Estimated by a model fitted to DFT

formula  case  method  remark  transition level above valence band (+2/0) [eV]
zinc-blende GaP  Si on the Ga site paired with an extra, interstitial K atom  estimated HSE06  shallow levels aren't counted  2.1